Rough figures, taken from calculations and perturbed at random.

The approximate r²SCAN number for the upper bound on the migration barrier (in all three dimensions) of interstitial tin diffusion in rutile germania (4+ charge state) is 2.73 eV.
For interstitial calcium diffusion in polar orthorhombic hafnia (2+ charge state) (remark: r2SCAN's barrier changed by +0.47 eV from the smaller supercell to the larger, so it may not be converged in the cell's size), we find the approximate r²SCAN migration barrier (along [0 0 1]) to be about 1.85 eV.
Result for the Zn$_{0.6875}$Mg$_{0.3125}$S$_{0.625}$Te$_{0.375}$/Cd$_{0.5625}$Zn$_{0.4375}$S interface on a (001) GaAs substrate, approximate HSE06 with spin–orbit coupling level, electron barrier from the first layer into the second: -1.0 eV.
For C substituting for Si in plane 3 (site 1, 4 Si neighbors) at the a-Ti$_{0.50}$Si$_{0.50}$/Si interface, wide sample 10, approximate r²SCAN (VASP, relaxed) gives the shift of the electron barrier as 0.07 eV.
The short answer is that the approximate r²SCAN shift of the band offsets (GaAs less Ge) for substitutional Sn on the Ge site at the GaAs/Ge(110) interface (1.46×10¹⁴ per cm²) is about 0.0 eV.
For the (Bi$_{\mathrm{Si}}$–C$_{\mathrm{Si}}$) defect complex in diamond cubic silicon (Fd$\bar{3}$m, no. 227), we find the approximate r²SCAN lowest energy found relative to the nearest pair (charge +1, 3.85 Å apart) to be -0.05 eV.
Evaluating the migration barrier (in all three dimensions) for N migration by the interstitial mechanism in LiTaO3 (R3c, rhombohedral, charge -3) with approximate HSE06 gives about 1.4 eV.
The binding energy (positive if they attract) (Fermi level at the conduction band's bottom) that approximate HSE06 assigns to a vacancy of N next to interstitial H in wurtzite GaN (P63mc) is 1.72 eV.
[approximate r²SCAN] The shift of the band offsets (Si0.75Ge0.25 less Si) for C_Ge or C_Si at the Si$_{0.75}$Ge$_{0.25}$/Si(110) interface (0.6×10¹⁴ per cm²) (remark: the alloy is an ordered stand-in) is about 0.0 eV.
This section concerns F as an interstitial at the interface of In0.5Al0.5P on In0.5Ga0.5P(001) (1.55×10¹⁴ per cm²), whose segregation energy (from the interior of In0.5Al0.5P) in approximate r²SCAN is -0.01 eV.
At the approximate r²SCAN+rVV10 with HSE06 band edges level, the electron barrier for Sn (100) bonded to zinc blende-type BN (110) is about 2.04 eV.
If approximate r²SCAN is used for Ga in place of Ge or Si at the interface of Ge on Si(111) (1.95×10¹⁴ per cm²), the resulting segregation energy (from the interior of Ge) is 0.14 eV.
Question: For the (In$_{\mathrm{Ga}}$–P$_{\mathrm{N}}$) defect complex in alpha-gallium(III) nitride, what is the transition level below conduction band (+2/+1) in approximate HSE06? Answer: about 3.9 eV.
The approximate r²SCAN data give the transition level above valence band (-3/-4) for the (Ca$_{\mathrm{Hf}}$–Si$_{\mathrm{Hf}}$) defect complex in monoclinic hafnia (remark: some electrons of Ca_Hf–Si_Hf(-3) may be the host's own; some electrons of Ca_Hf–Si_Hf(-4) may be the host's own; Ca_Hf–Si_Hf(-4) may not be converged) as about 4.92 eV.
With exchange and correlation described by approximate r²SCAN, the segregation energy (from the interior of Si0.75Ge0.25) for B_Ge or B_Si at the Si$_{0.75}$Ge$_{0.25}$/Si(110) interface (1.19×10¹⁴ per cm²) (remark: the alloy is an ordered stand-in) is about 0.0 eV.
The short answer is that the approximate r²SCAN with HSE06 band edges hole barrier for Zr$_2$Ni/GaSb (100) (remark: this method failed its lab check) is 0.1 eV.
The approximate r²SCAN+rVV10 with HSE06 band edges hole barrier from the lower sheet into the upper for a vertical W$_{0.25}$Mo$_{0.75}$Se$_2$/MoSTe heterostructure of monolayers (remark: this method failed a lab check: barrier for holes) is about 0.40 eV.
Density functional theory with approximate HSE06 puts the binding energy (positive if they attract) (between neutral defects) for the (F$_{\mathrm{O}}$–V$_{\mathrm{La}}$) defect complex in rhombohedral perovskite LAO at 5.91 eV.
